A fitted model's guesses for real and hypothetical materials (not simulated directly).

amorphous Si87Zn13 oxynitride with 18% N by ML-r2SCAN+rVV10 (remark: a learned potential made the glass) → density ρ 2.64 g/cm^3
amorphous Ga41Te45S14 by ML-r2SCAN+rVV10 (remark: a learned potential made the glass) → density ρ 5.01 g/cm^3
amorphous (MgO)0.59(TeO2)0.41 by ML-r2SCAN+rVV10 (remark: a learned potential made the glass) → density ρ 4.55 g/cm^3
amorphous Hf41Nb34W25 oxide by ML-r2SCAN+rVV10 (remark: a learned potential made the glass) → density ρ 6.21 g/cm^3
amorphous (ZrO2)0.825(Al2O3)0.13(TeO2)0.045 by ML-r2SCAN+rVV10 (remark: a learned potential made the glass) → density ρ 5.10 g/cm^3
amorphous Hf48Al44Sr8 oxynitride with 60% N by ML-r2SCAN+rVV10 (remark: a learned potential made the glass) → density ρ 6.92 g/cm^3
amorphous (In2O3)0.57(La2O3)0.43 by ML-r2SCAN+rVV10 (remark: a learned potential made the glass) → density ρ 6.53 g/cm^3
amorphous (TiO2)0.824(Al2O3)0.099(ZrO2)0.077 by ML-r2SCAN+rVV10 (remark: a learned potential made the glass) → density ρ 3.95 g/cm^3
amorphous Si69Sr31 oxynitride with 53% N by ML-r2SCAN+rVV10 (remark: a learned potential made the glass) → density ρ 3.43 g/cm^3
amorphous (SiO2)0.755(MgO)0.181(B2O3)0.064 by ML-r2SCAN+rVV10 (remark: a learned potential made the glass) → density ρ 2.32 g/cm^3
amorphous Fe53Zr17Ta11Si19 by ML-r2SCAN (remark: a learned potential made the glass) → density ρ 8.13 g/cm^3
amorphous Te74B26 oxide by ML-r2SCAN+rVV10 (remark: a learned potential made the glass) → density ρ 5.05 g/cm^3